ML-LDA predicts that the OsPt2W(04-1) surface [P1, #1] has a specific surface energy of 2.8 J/m2.
ML-r²SCAN predicts that the (112) surface of MgMnIn3Pd4 [P-4m2] has an electron work function of 4.3 eV.
ML-r²SCAN predicts that Ga3La3Mg2 [Immm, #71] has an enthalpy of formation of -0.5 eV per atom.
ML-r²SCAN gives GaO [I4/mmm, #139] a valence-band hole effective mass of 0.6 mₑ.
ML-HSE06 on a learned potential's paths gives Ca vacancy diffusion in CaOTeZn [P6_3mc, #186] (ion charge: 2, path: the easiest) a migration energy barrier of 1.3 eV.
ML-r²SCAN predicts that a VNi2/AlSb(110) stack has an interfacial energy of 0.6 J/m2.
ML-r2SCAN+rVV10 predicts that 1L-GaTe on a Ta(111) electrode has an unrelaxed work of adhesion of 4.3 J/m2.
ML-r²SCAN predicts that YSi2Ru4Au5 [P3m1] has a shear modulus G of 46 GPa.
ML-r²SCAN gives YAs on 6H-SiC(0001) an interfacial energy of 2.2 J/m2.
ML-HSE06 predicts that amorphous Ge22Si12Ga3Se63 (remark: a learned potential made the glass) has a predicted energy gap excluding band tails of 2.3 eV.
ML-r²SCAN gives CaCsCuF6Rb [P2_1/c, #14] a valence-band hole effective mass of 29 mₑ.
ML-r2SCAN+rVV10 with HSE06 band edges gives a WO3(001) (P4/nmm)/Li2Te(110) (Fm-3m) junction, fit 3 a valence-band edge of WO3 above that of Li2Te of -2.4 eV.
ML-r²SCAN gives the interface between crystalline Pb and HfSiO4 (remark: a learned potential made the glass) an unrelaxed W_sep of 0.2 J/m2.
ML-r²SCAN gives a neutral Al vacancy in Al2DySi2 [P-3m1, #164] (Al-rich) a formation energy E_f of 0.6 eV.
ML-r²SCAN gives Sr2Ca2Zn4GaAs7 [C2/m] an electron effective mass of 0.3 mₑ.
ML-r²SCAN predicts that Ta2Mo2Mn [I4/mmm] has an enthalpy of formation of -0.1 eV per atom.